At the ML-r²SCAN+rVV10 level, the Ir(110)/1L-α-In2Se3 (tetrahedral In down) junction shows a work per unit area to rigidly separate the interface of 2.73 J m-2.

According to ML-r²SCAN+rVV10, monolayer α-In2Se3 (octahedral In down) on WSi2(110) has a work per unit area to rigidly separate the interface of 1.44 J m-2.

At the ML-r²SCAN+rVV10 level, the Bi(01-12)/1L-antimonene junction shows a work per unit area to rigidly separate the interface of 0.34 J m-2.

According to ML-r²SCAN+rVV10, the NiSi2(110)/1L-InSe junction has a work per unit area to rigidly separate the interface of 0.33 J m-2.

According to ML-r²SCAN+rVV10, the Td-WTe2/1L-WSi2N4 junction has a work per unit area to rigidly separate the interface of 0.27 J m-2.

At the ML-r²SCAN+rVV10 level, the Ag(111)/1L-ZrS2 junction shows a work per unit area to rigidly separate the interface of 0.85 J m-2.

According to ML-r²SCAN+rVV10, the Zn(0001)/1L-ZrNCl junction has a work per unit area to rigidly separate the interface of 0.31 J m-2.

At the ML-r²SCAN+rVV10 level, the MoSi2(110)/1L-MoSSe (Se side down) junction shows a work per unit area to rigidly separate the interface of 0.77 J m-2.